Surrogate-model predictions

Task: estimate the estimated r2SCAN result for Hf(i) in charge state +2 in tetragonal ZrO2.
Answer: migration barrier 2.12 eV

Q: What does ML-r2SCAN give for the Hf interstitial, q = +1 in BAs [F-43m] (zinc-blende)?
A: The hopping barrier for long-range diffusion is 2.93 eV.

Task: estimate the estimated r2SCAN result for H migration by the vacancy mechanism in SiC [P63mc] (4H, on C's site, paired with a vacancy of C, charge -1).
Answer: rate-limiting migration barrier 3.38 eV

Task: estimate the ML-predicted r2SCAN result for antimony migration by the interstitial mechanism in Al2O3 [R-3c] (corundum, charge 0).
Answer: migration barrier 1.54 eV

Task: estimate the ML-predicted r2SCAN result for interstitial Ge diffusion in AlN [P63mc] (wurtzite, charge +2).
Answer: energy barrier for diffusion (excluding formation) 1.13 eV

Task: estimate the surrogate r2SCAN result for interstitial Ni atoms [+2] in Si [Fd-3m] (diamond-cubic).
Answer: migration barrier 0.5 eV

Task: estimate the estimated r2SCAN result for Nb_Ca bound to a nearest-neighbour Ca vacancy carrying total charge +1 in fluorite CaF2.
Answer: migration barrier 3.14 eV

Task: estimate the ML-estimated HSE06 result for interstitial Ca with charge +2 in YOF (rhombohedral).
Answer: migration enthalpy 1.67 eV

Q: What does ML-predicted r2SCAN give for S_Ti–V_Ti pair in rock-salt TiN?
A: The long-range migration barrier is 4.01 eV.

Q: What does ML-predicted r2SCAN give for vacancy-mediated tantalum diffusion in CdTe [F-43m] (zinc-blende, on Cd's site, paired with a vacancy of Cd, charge -1)?
A: The migration barrier is 1.43 eV.

Q: What does ML-estimated r2SCAN give for the +3 state of interstitially diffusing Ti in HfO2 (polar orthorhombic)?
A: The kinetic barrier to long-range diffusion is 2.72 eV.

Task: estimate the ML-HSE06 result for interstitial As in charge state -1 in GaP [F-43m] (zinc-blende).
Answer: rate-limiting migration barrier 0.91 eV

Q: What does ML-r2SCAN give for tin migration by the interstitial mechanism in WSe2 [P63/mmc] (bulk 2H, charge +2)?
A: The migration barrier is 1.63 eV.

Task: estimate the surrogate r2SCAN result for N on interstitial sites [+2] in rutile GeO2.
Answer: rate-limiting migration barrier 1.27 eV

Task: estimate the estimated r2SCAN result for Ti atom at an interstitial site [+1] in Y2O3 [Ia-3] (bixbyite).
Answer: energy barrier for diffusion (excluding formation) 1.95 eV

Q: What does ML-estimated r²SCAN give for vanadium migration by the interstitial mechanism in AlAs [F-43m] (zinc-blende, charge +3)?
A: The migration barrier is 1.45 eV.

Task: estimate the estimated r2SCAN meta-GGA result for interstitial vanadium diffusion in tin(IV) oxide [P4₂/mnm] (rutile, 5+ charge state).
Answer: migration barrier 0.65 eV

Task: estimate the estimated r2SCAN result for Au migration by the vacancy mechanism in TaC [Fm-3m] (rock-salt, on C's site, paired with a vacancy of C).
Answer: migration barrier 3.83 eV

Q: What does ML-predicted HSE06 give for interstitially diffusing As with charge +3 in α-quartz SiO2?
A: The migration barrier is 0.59 eV.

Task: estimate the estimated r2SCAN result for migration of interstitial Ag in In2O3 [Ia-3] (bixbyite, charge +2).
Answer: long-range migration barrier 0.86 eV

Q: What does surrogate r2SCAN give for Cd_int(+2) in Ge [Fd-3m] (diamond-cubic)?
A: The migration enthalpy is 0.52 eV.

Task: estimate the ML-r2SCAN result for interstitial Ni in charge state +4 in TiO2 (anatase).
Answer: migration enthalpy 1.13 eV

Task: estimate the estimated r2SCAN result for diffusing Ba interstitials in charge state +2 in InP (zinc-blende).
Answer: activation energy for migration 1.22 eV

Task: estimate the estimated r2SCAN result for P migration by the interstitial mechanism in MoS2 [P63/mmc] (bulk 2H, charge -1).
Answer: activation energy for migration 0.97 eV